Q: What does ML-HSE06 give for Ba3Ca2(PO4)3F (space group P63/m)?
A: The estimated band gap is 7.18 eV.

Task: estimate the ML-GW (G0W0@r²SCAN) result for Eu3WO6(BO3) (space group #173).
Answer: estimated band gap 2.91 eV

Q: What does ML-GW (G0W0@r²SCAN) give for Mg2NbN3 (space group P42/mnm)?
A: The estimated band gap is 3.41 eV.

Task: estimate the ML-HSE06 result for Tl3La2ScTe6 (space group #14).
Answer: estimated band gap 1.16 eV

Q: What does ML-HSE06 give for BaScYTiO6 (space group Pc)?
A: The estimated band gap is 4.52 eV.

Q: What does ML-HSE06 give for RbIrCeO6 (space group #149)?
A: The estimated band gap is 1.20 eV.

Q: What does ML-HSE06 give for FrAc2SbTe2 (space group #66)?
A: The estimated band gap is 1.25 eV.

Task: estimate the ML-HSE06 result for Mn3Si2Te6 (space group #163).
Answer: estimated band gap 1.25 eV

Q: What does ML-HSE06 give for Lu3Al4Cd2BO14 (space group Cc)?
A: The estimated band gap is 4.60 eV.

Q: What does ML-HSE06 give for RbLi2Pm2PS7 (space group #148) (remark: 4f levels left out)?
A: The estimated band gap is 2.67 eV.

Task: estimate the ML-HSE06+D3 result for CsAlTe2 (space group C2/c).
Answer: estimated band gap 2.95 eV

Q: What does ML-HSE06 give for La4ThScGaO11 (space group #14)?
A: The estimated band gap is 5.83 eV.

Q: What does ML-HSE06 give for MgTaF6 (space group P-1)?
A: The estimated band gap is 2.29 eV.

Task: estimate the ML-HSE06 result for Ba2SrTcO6 (space group #14).
Answer: estimated band gap 1.27 eV

Q: What does ML-HSE06 give for Hf3TiNbN5 (space group Cm)?
A: The estimated band gap is 0.00 eV.

Task: estimate the ML-HSE06 result for Sr2ScRuO5 (space group C2221).
Answer: estimated band gap 1.72 eV